Compound	Space group	System	Functional	Remark	Result
AgC12N2H8Cl	C2	-	ML-r2SCAN+rVV10	-	average electron effective mass 3.9 m0
monoclinic InSiTe3	No. 12	Br replacing Te (Br_{Te})	ML-DD-RSH-CAM	further charges may be stable	(+1/0) defect level above the top of the valence band 1.08 eV
Hf5Si3/gallium arsenide (001) stack	-	-	ML-r2SCAN with HSE06 band edges	this method failed a lab check	Schottky barrier Φn 0.60 eV
monoclinic Zr2B5N4	No. 15	-	ML-DFT (r2SCAN)	-	predicted energy band gap 0.00 eV